Estimated by a model fitted to DFT

{"compound": "monoclinic HfO2", "system": "F interstitial in the first coordination shell of the Li-on-Hf substitution", "method": "ML-HSE06", "remark": "shallow levels aren't counted", "transition level above valence band (-2/-4) [eV]": 2.53}